Calculated results with some random noise added

Q: What does approximate HSE06 give for Cl on O's site next to Si on Zr's site in monoclinic ZrO2 (space group P21/c) (remark: some electrons of Si_Zr(-2) may be the host's own)?
A: The reaction energy gain for Cl_O(+1) + Si_Zr(-2) → Cl_O–Si_Zr(-1) is 1.01 eV.